Machine-learning estimates, not calculations

* w-AlN, Si–W complex (Si_Al–W_Al): estimated DFT-HSE06 (remark: shallow levels aren't counted) charge-state transition level (0/−) referenced to the VBM 4.92 eV
* wurtzite GaN (P63mc), Ag on Ga's site next to interstitial N: ML-predicted DFT-HSE06 (remark: shallow levels aren't counted) charge-state transition level (0/−) referenced to the VBM 1.6 eV
* monoclinic HfO2 (P21/c), Si on Hf's site next to interstitial Mn: surrogate DFT-HSE06 (remark: shallow levels aren't counted) charge-state transition level (3+/2+) referenced to the VBM 2.22 eV
* α-Al2O3, Cl–Se complex (Cl_O–Se_O): estimated DFT-HSE06 (remark: shallow levels aren't counted) charge-state transition level (4+/3+) referenced to the VBM 0.05 eV
* rhombohedral perovskite LaAlO3, S–Sc complex (S_O–Sc_La): ML-DFT-HSE06 (remark: shallow levels aren't counted) charge-state transition level (6+/4+) referenced to the VBM 0.56 eV
* HfSiO4 (I41/amd), Sc on Hf's site next to Si on O's site: ML-DFT-HSE06 (remark: shallow levels aren't counted) charge-state transition level (2−/3−) referenced to the VBM 4.64 eV
* HfZrO4 (No. 7), Cd–In complex (Cd_Hf–In_Zr), ordered alloy structure: ML-estimated DFT-HSE06 (remark: shallow levels aren't counted) charge-state transition level (−/3−) referenced to the VBM 1.35 eV
* 2H-MoS2 (No. 194), vacancy–Cl complex (V_Mo–Cl_i): ML-estimated DFT-HSE06 (remark: shallow levels aren't counted) charge-state transition level (−/2−) referenced to the VBM 1 eV
* monoclinic ZrO2 (No. 14), Cr–K complex (Cr_i–K_i): surrogate DFT-HSE06 (remark: shallow levels aren't counted) charge-state transition level (3+/2+) referenced to the VBM 2.59 eV